Values estimated by a neural network for materials that may not exist (not first-principles results):

ML-r²SCAN predicts that the (100) surface of Mg2SiTe4 [Pnma] has an ionization potential of 5.7 eV.
ML-r2SCAN+rVV10 predicts that a Pb(111)/KCl(110) (rock salt structure) stack (remark: this method failed a lab check) has a work of separation of 0.2 J/m².
ML-r²SCAN predicts that a (110)-oriented surface of NdAlGe [I41md] has a surface energy of 1.1 J/m².
ML-HSE06 gives Li substituting for Zn (LiZn) in ordered Mg0.75Zn0.25O [P-43m] (remark: further charges may be stable) a transition level above valence band (0/-1) of 1.1 eV.